# Values estimated by a neural network for possibly hypothetical materials

## CrHg2F8 (No. 97)
ML-r2SCAN meta-GGA results
remark: without LO-TO splitting
maximum zone-center phonon frequency (no LO-TO splitting): 614 cm⁻¹

## Zr6Zn6N (No. 227)
ML-r2SCAN meta-GGA results
remark: without LO-TO splitting
maximum zone-center phonon frequency (no LO-TO splitting): 451 cm⁻¹

## NbAsO5 (No. 57)
ML-r2SCAN+U results
remark: without LO-TO splitting
maximum zone-center phonon frequency (no LO-TO splitting): 1024 cm⁻¹

## HfAg24Pt3F48 (R-3)
ML-r2SCAN meta-GGA results
remark: without LO-TO splitting
maximum zone-center phonon frequency (no LO-TO splitting): 555 cm⁻¹

## K3AlV2O8 (No. 164)
ML-r2SCAN meta-GGA results
remark: without LO-TO splitting
maximum zone-center phonon frequency (no LO-TO splitting): 989 cm⁻¹

## Ca3GeTe2Se3 (No. 1)
ML-r2SCAN+rVV10 results
remark: without LO-TO splitting
maximum zone-center phonon frequency (no LO-TO splitting): 272 cm⁻¹

## KAlW2S8 (P31m)
ML-r2SCAN meta-GGA results
remark: without LO-TO splitting
maximum zone-center phonon frequency (no LO-TO splitting): 520 cm⁻¹

## Li5GaS4 (P21/m)
ML-HSEsol results
remark: without LO-TO splitting
maximum zone-center phonon frequency (no LO-TO splitting): 459 cm⁻¹

## YGaTeO6 (P-31c)
ML-r2SCAN meta-GGA results
remark: without LO-TO splitting
maximum zone-center phonon frequency (no LO-TO splitting): 744 cm⁻¹

## Tl2Te2 (No. 55)
ML-HSEsol results
remark: without LO-TO splitting
maximum zone-center phonon frequency (no LO-TO splitting): 151 cm⁻¹

## ordered Hf0.5Zr0.5AlGaO5 (No. 9)
ML-r2SCAN meta-GGA results
remark: without LO-TO splitting
maximum zone-center phonon frequency (no LO-TO splitting): 834 cm⁻¹

## Ba2PrSbO6 (No. 225)
ML-r2SCAN meta-GGA results
remark: without LO-TO splitting
maximum zone-center phonon frequency (no LO-TO splitting): 761 cm⁻¹

## K2VSnAsO8 (P-3)
ML-r2SCAN meta-GGA results
remark: without LO-TO splitting
maximum zone-center phonon frequency (no LO-TO splitting): 887 cm⁻¹

## MgSnP2O7 (No. 14)
ML-r2SCANh results
remark: without LO-TO splitting
maximum zone-center phonon frequency (no LO-TO splitting): 1236 cm⁻¹

## Ga2MoS6 (No. 156)
ML-r2SCAN+rVV10 results
remark: without LO-TO splitting
maximum zone-center phonon frequency (no LO-TO splitting): 450 cm⁻¹

## ordered Sr5.75Ca0.25SnO8 (No. 65)
ML-r2SCAN meta-GGA results
remark: without LO-TO splitting
maximum zone-center phonon frequency (no LO-TO splitting): 551 cm⁻¹

## ScTi4N5 (No. 166)
ML-r2SCAN meta-GGA results
remark: without LO-TO splitting
maximum zone-center phonon frequency (no LO-TO splitting): 634 cm⁻¹

## CaWO4 (No. 2)
ML-r2SCAN meta-GGA results
remark: without LO-TO splitting
maximum zone-center phonon frequency (no LO-TO splitting): 968 cm⁻¹

## AgMgGe22O46 (P63/m)
ML-r2SCAN+U results
remark: without LO-TO splitting
maximum zone-center phonon frequency (no LO-TO splitting): 931 cm⁻¹

## K2AlSi4O10Cl (I4/m)
ML-r2SCAN meta-GGA results
remark: without LO-TO splitting
maximum zone-center phonon frequency (no LO-TO splitting): 1185 cm⁻¹

## Ni3SrGe2 (No. 72)
ML-r2SCAN meta-GGA results
remark: without LO-TO splitting
maximum zone-center phonon frequency (no LO-TO splitting): 285 cm⁻¹

## NaGaCr2O8 (No. 12)
ML-r2SCAN meta-GGA results
remark: without LO-TO splitting
maximum zone-center phonon frequency (no LO-TO splitting): 1037 cm⁻¹

## Dy2ZnMnO6 (P21/c)
ML-r2SCAN+U results
remark: without LO-TO splitting
maximum zone-center phonon frequency (no LO-TO splitting): 660 cm⁻¹

## ScTeO3(CrO3) (No. 64)
ML-r2SCAN+rVV10 results
remark: without LO-TO splitting
maximum zone-center phonon frequency (no LO-TO splitting): 830 cm⁻¹

## Ba2La(SeO3)2Cl2 (No. 156)
ML-r2SCAN+U results
remark: without LO-TO splitting
maximum zone-center phonon frequency (no LO-TO splitting): 823 cm⁻¹

## Cu2Ag4W12O39 (P-1)
ML-r2SCAN meta-GGA results
remark: without LO-TO splitting
maximum zone-center phonon frequency (no LO-TO splitting): 992 cm⁻¹

## La7AlZn14Ge9 (No. 21)
ML-r2SCAN meta-GGA results
remark: without LO-TO splitting
maximum zone-center phonon frequency (no LO-TO splitting): 260 cm⁻¹

## dysprosium aluminum garnet (Dy3Al5O12)
ML-r2SCAN meta-GGA results
remark: without LO-TO splitting
maximum zone-center phonon frequency (no LO-TO splitting): 864 cm⁻¹

## LiLaSe2 (C2/m)
ML-r2SCAN meta-GGA results
remark: without LO-TO splitting
maximum zone-center phonon frequency (no LO-TO splitting): 292 cm⁻¹

## Li4Cu(NH2)6 (C2221)
ML-r2SCAN meta-GGA results
remark: without LO-TO splitting
maximum zone-center phonon frequency (no LO-TO splitting): 3645 cm⁻¹

## RbAuO2 (No. 47)
ML-r2SCAN meta-GGA results
remark: without LO-TO splitting
maximum zone-center phonon frequency (no LO-TO splitting): 590 cm⁻¹

## SrGeV2O8 (No. 15)
ML-r2SCAN meta-GGA results
remark: without LO-TO splitting
maximum zone-center phonon frequency (no LO-TO splitting): 985 cm⁻¹